| crystal | symmetry | functional | vibrational free energy (100 K) [meV/atom] |
|---|---|---|---|
| ZrSc2 | C2/m | ML-r²SCAN | 25.2 |
| CsU(PO4)2 | C2/m | ML-r²SCAN+U | 78.7 |